Ca2CuH5 (Ama2) by ML-DFT-HSE06 → E_f -0.5 eV atom⁻¹
monoclinic RaMg7In16Te16Se16 (C2) by ML-HSEsol → E_f -0.8 eV atom⁻¹
monoclinic YPuFe6Sn5P7 (P2/m) by ML-DFT-r2SCAN → E_f -0.4 eV atom⁻¹
monoclinic Ni3Cu3Si (C2) by ML-DFT-r2SCAN → E_f -0.2 eV atom⁻¹
cubic Sr6PbS8 (Fm-3m) by ML-DFT-HSE06 → E_f -1.9 eV atom⁻¹
Zn(HSO4)2 (P21/c) by ML-DFT-r2SCAN → E_f -1.4 eV atom⁻¹
tetragonal TiPb6S8 (P41) by ML-r2SCAN+rVV10 → E_f -0.8 eV atom⁻¹
rhombohedral Rb12CeHo2Pd15 (R-3m) by ML-DFT-r2SCAN → E_f -0.2 eV atom⁻¹